Estimates for ideal, clean interfaces

hexagonal Li₃P(0001) on a rhombohedral CuInO₂(112̄0) substrate; ML-estimated r2SCAN+rVV10; work of interfacial separation: 1.42 J m-2
Cmcm ScGe2(010) on P63/mmc Pt2B(0001); ML-estimated r2SCAN+rVV10; work of interfacial separation: 3.38 J m-2